Estimated by a model fitted to DFT

1. bixbyite indium(III) oxide, complex of vanadium in an interstitial position and an O-site vacancy: estimated HSE06 binding energy (positive if they attract) (v_O(+1) + vanadium_i(+1) + e⁻ → v_O–vanadium_i(+1)) 0.7 eV
2. α-Ge, complex of a N_Ge substitution and a Te atom occupying a Ge site: surrogate HSE06 equilibrium binding energy at the conduction band's bottom 1.77 eV
3. 4H-SiC, Cl substituting for C and one Se atom in place of a host Si atom side by side: ML-estimated HSE06 pair binding energy at total charge -1 1.85 eV
4. zinc-blende GaP (F-43m), nearest-neighbor pair of gallium substituting for phosphorus and a Cl_P substitution: estimated HSE06 energy released by the reaction Cl_P(+2) + Ga_P(0) → Cl_P–Ga_P(+2) 0.23 eV